# Estimates from a network trained on simulations for real and hypothetical materials

[ML-r2SCAN] BaCaRuO4 in I4mm: rms Fermi velocity = 4.14 ×10⁵ m/s